Pr2TeSe2 in I-42d | ML-r2SCAN+rVV10 and r2SCAN | strongest infrared line 142 cm-1
Ca2SrSi2O7 in P21/c | ML-r2SCAN meta-GGA | strongest infrared line 958 cm-1
trigonal Mg2B2Te5 in P-3m1 | ML-r2SCAN+rVV10 and r2SCAN | strongest infrared line 541 cm-1
hexagonal SrZnSi3O8 in P63/m | ML-r2SCAN meta-GGA | strongest infrared line 953 cm-1
orthorhombic UAlFeMoO8 in Cmcm | ML-r2SCAN+U and HSE06 | strongest infrared line 431 cm-1
triclinic SnSb32O47 in P1 | ML-r2SCAN meta-GGA | strongest infrared line 400 cm-1
monoclinic CaMgSc2O5 in P21/c | ML-r2SCAN meta-GGA | strongest infrared line 331 cm-1
monoclinic AgAs2 in P21/c | ML-r2SCAN meta-GGA | strongest infrared line 202 cm-1
MgAl2Br8 in C2/c | ML-r2SCAN+rVV10 and r2SCAN | strongest infrared line 381 cm-1
rhombohedral Ca6InCr(LaO3)6 in R-3 | ML-r2SCAN+U and HSE06 | strongest infrared line 274 cm-1
trigonal KPtIO6 in P312 | ML-r2SCAN meta-GGA | strongest infrared line 513 cm-1
rhombohedral lanthanum tungsten nitride in R3c | ML-r2SCAN meta-GGA | strongest infrared line 332 cm-1
monoclinic Li2Mn(CrO4)2 in P21/c | ML-r2SCAN+U and HSE06 | strongest infrared line 810 cm-1
orthorhombic SrV2Cu5O8 in Pmmn | ML-r2SCAN+U and HSE06 | strongest infrared line 607 cm-1
triclinic BaAg2SiO4 in P-1 | ML-r2SCAN meta-GGA | strongest infrared line 913 cm-1
orthorhombic CaNiF4 in Cmmm | ML-r2SCAN+U and HSE06 | strongest infrared line 379 cm-1